Crystal, Functional, Remark, Static dielectric constant
glassy Nb₀.₆₄Si₀.₃₆O₂.₃₂, ML-r²SCAN, a learned potential made the glass, 12.5
glassy Ge₀.₁₅Sb₀.₁₃Te₀.₄₁Se₀.₃₁, ML-r²SCAN, a learned potential made the glass, 22.0
glassy Ti₀.₈₁Zr₀.₁₉O₂, ML-r²SCAN, a learned potential made the glass, 30.4
glassy Ba₀.₅₁Ge₀.₂₃Sb₀.₂₆, ML-r²SCAN, a learned potential made the glass, 20.0